Neural-network predictions for known or invented materials:

With ML-r2SCAN meta-GGA, we obtain for Nb3Ca2Si4 (P2_1/c) a visible light transmittance of a 10 nm film of 26.6 %.
Calculations on W2Pt (P-1) with ML-r2SCAN meta-GGA yield a visible light transmittance of a 10 nm film of 15.8 %.
Calculations on Au4P3 (I4/mmm) with ML-r2SCAN meta-GGA yield a visible light transmittance of a 10 nm film of 27.8 %.
With ML-r2SCAN meta-GGA, we obtain for Re3W6Ti (R-3m) a visible light transmittance of a 10 nm film of 15.2 %.
Calculations on BaF5Ga7 (Imm2) with ML-r2SCAN meta-GGA yield a visible light transmittance of a 10 nm film of 30.6 %.
With ML-r2SCAN+rVV10, we obtain for PuBi (P4/mmm) a visible light transmittance of a 10 nm film of 24.7 %.
With ML-r2SCAN meta-GGA, we obtain for PtIrYGe2 (I-4m2) a visible light transmittance of a 10 nm film of 31.8 %.
Calculations on Ga4Ag5Cu (C2/m) with ML-r2SCAN meta-GGA yield a visible light transmittance of a 10 nm film of 20.7 %.
With ML-r2SCAN meta-GGA, we obtain for Mg2Zn3Ge4 (C2/m) a visible light transmittance of a 10 nm film of 13.6 %.
With ML-r2SCAN meta-GGA, we obtain for V4CaSe8 (P6_3/mmc) a visible light transmittance of a 10 nm film of 48.2 %.
Calculations on TiSbCa (P2/m) with ML-r2SCAN meta-GGA yield a visible light transmittance of a 10 nm film of 35.3 %.
Calculations on In2ZrLa (P4/mmm) with ML-r2SCAN meta-GGA yield a visible light transmittance of a 10 nm film of 23.9 %.
With ML-r2SCAN meta-GGA, we obtain for Ga3Zn3Mg2 (Pmmm) a visible light transmittance of a 10 nm film of 10.6 %.
Calculations on FeRhZnAl (F-43m) with ML-r2SCAN meta-GGA yield a visible light transmittance of a 10 nm film of 26.8 %.
Calculations on Zn3Co2Sr2 (C2/m) with ML-r2SCAN meta-GGA yield a visible light transmittance of a 10 nm film of 30.7 %.
Calculations on Sc4PdGa2Al (R-3m) with ML-r2SCAN meta-GGA yield a visible light transmittance of a 10 nm film of 25.5 %.
With ML-r2SCAN meta-GGA, we obtain for Au8Pd3VNb8 (P1) a visible light transmittance of a 10 nm film of 19.9 %.
With ML-r2SCAN meta-GGA, we obtain for Hf2Ti6InGa4Ni (P3m1) a visible light transmittance of a 10 nm film of 23.1 %.
Calculations on Pd4BBi (C2/c) with ML-r2SCAN meta-GGA yield a visible light transmittance of a 10 nm film of 27.0 %.
With ML-r2SCAN+rVV10, we obtain for Y5GeSe5 (C2/m) a visible light transmittance of a 10 nm film of 61.8 %.
Calculations on Y5Se4 (R-3m) with ML-r2SCAN meta-GGA yield a visible light transmittance of a 10 nm film of 56.5 %.
Calculations on GaBi2La3 (Immm) with ML-r2SCAN+rVV10 yield a visible light transmittance of a 10 nm film of 37.7 %.
With ML-r2SCAN meta-GGA, we obtain for AuZnIn2Sn (I4mm) a visible light transmittance of a 10 nm film of 13.4 %.
Calculations on KLaAs2Pd3Au11 (C2/m) with ML-r2SCAN meta-GGA yield a visible light transmittance of a 10 nm film of 28.6 %.